Surrogate-model predictions for real and hypothetical materials (not simulated directly).

Within ML-r²SCAN+rVV10, 1L-WS2 supported on TiSe2 is found to have an unrelaxed work of separation W_sep of 0.28 J/m^2.
Within ML-r²SCAN+rVV10, 1L-SnSe supported on Au(111) is found to have an unrelaxed work of separation W_sep of 0.89 J/m^2.